Within ML-r²SCANh, orthorhombic Li<sub>3</sub>TlF<sub>6</sub> (space group Pna2<sub>1</sub>, orthorhombic) is found to have an ε<sub>inf</sub> of 2.3.
Within ML-r2SCAN, Li6Hf2O7 (space group C2/c) is found to have an ε<sub>inf</sub> of 3.3.
Within ML-HSE06, tetragonal MgZn<sub>2</sub>NiF<sub>8</sub> (space group I4mm, tetragonal) is found to have an ε<sub>inf</sub> of 2.2.
Within ML-r2SCAN, rhombohedral RaPtH<sub>6</sub> (space group R-3m, rhombohedral) is found to have a r2SCAN-calculated ε<sub>inf</sub> of 3.9.
Ba5Te4Se (space group Immm) was studied in ML-r2SCAN, where its r2SCAN-calculated ε<sub>inf</sub> equals 5.2.
Within ML-r2SCAN, orthorhombic K<sub>3</sub>TiGaO<sub>6</sub> (space group Pnma, orthorhombic) is found to have a r2SCAN-calculated ε<sub>inf</sub> of 2.7.
Within ML-r2SCAN, monoclinic K<sub>4</sub>Ti<sub>2</sub>(O<sub>2</sub>)<sub>2</sub>F<sub>8</sub>·H<sub>2</sub>O (space group C2/c, monoclinic) is found to have a r2SCAN-calculated ε<sub>inf</sub> of 2.3.
orthorhombic SrLa<sub>3</sub>Sc<sub>5</sub>O<sub>3</sub>F<sub>20</sub> (space group Cmme, orthorhombic) was studied in ML-HSE06, where its ε<sub>inf</sub> equals 2.6.
Within ML-r2SCAN, AgGa2VO6 (space group C2/c) is found to have an ε<sub>inf</sub> of 3.8.
Within ML-r2SCAN, monoclinic LiMgBSe<sub>3</sub> (space group Cc, monoclinic) is found to have a r2SCAN-calculated ε<sub>inf</sub> of 4.7.
hexagonal Ba<sub>3</sub>MnAs<sub>2</sub>P<sub>2</sub>O<sub>12</sub> (space group P6<sub>3</sub>/mmc, hexagonal) was studied in ML-r²SCAN+U and HSE06, where its ε<sub>inf</sub> equals 3.0.
CaBeSi2As4 (space group Pnma) was studied in ML-HSE06, where its ε<sub>inf</sub> equals 10.
Within ML-HSE06, tetragonal Ga<sub>2</sub>Si<sub>4</sub>Ag<sub>2</sub>BAs<sub>9</sub> (space group I-4, tetragonal) is found to have an ε<sub>inf</sub> of 12.
Within ML-r2SCAN, orthorhombic RaTa<sub>6</sub>O<sub>16</sub> (space group Amm2, orthorhombic) is found to have a r2SCAN-calculated ε<sub>inf</sub> of 5.1.
Within ML-HSE06, on the structure from r²SCAN+U, trigonal Ca<sub>3</sub>PbW<sub>3</sub>O<sub>14</sub> (space group P-3, trigonal) is found to have an ε<sub>∞</sub> (HSE06) of 4.0.
Within ML-HSE06, rhombohedral Ba<sub>2</sub>CaY<sub>2</sub>Sb<sub>4</sub> (space group R-3, rhombohedral) is found to have an ε<sub>inf</sub> of 10.
Within ML-HSE06, orthorhombic CsLiTiO<sub>3</sub> (space group Cmcm, orthorhombic) is found to have an ε<sub>inf</sub> of 3.3.
Within ML-HSE06, TlTaBr6 (space group C2/c) is found to have an ε<sub>inf</sub> of 4.7.
rhombohedral ordered GeS<sub>0.75</sub>Se<sub>0.25</sub> (space group R3m, rhombohedral) was studied in ML-r2SCAN, where its r2SCAN-calculated ε<sub>inf</sub> equals 12.
KTaN2 (space group P4/nmm) was studied in ML-r²SCAN and r²SCAN+rVV10, where its ε<sub>inf</sub> equals 5.6.
Within ML-HSE06, Ca(BF4)F (space group C2/c) is found to have an ε<sub>inf</sub> of 1.9.
Within ML-r2SCAN, orthorhombic K<sub>4</sub>Ag<sub>2</sub>AsP (space group Amm2, orthorhombic) is found to have an ε<sub>inf</sub> of 6.1.
tetragonal Na<sub>2</sub>Sn<sub>4</sub>TeBr<sub>8</sub> (space group I4/m, tetragonal) was studied in ML-HSEsol, where its ε<sub>inf</sub> equals 5.0.
monoclinic LiMg<sub>6</sub>Al<sub>13</sub>C<sub>8</sub>S<sub>10</sub> (space group P2<sub>1</sub>, monoclinic) was studied in ML-r2SCAN, where its r2SCAN-calculated ε<sub>inf</sub> equals 5.3.